Values estimated by a neural network for possibly hypothetical materials (not simulated directly):

| crystal | symmetry | theory | result |
|---|---|---|---|
| RbB2F7 | Cmc21 | ML-r2SCAN | electronic contribution to the dielectric constant 1.86 |
| Y2Ti4O11 | C2/c | ML-r2SCAN | ε_∞ (r2SCAN) 4.87 |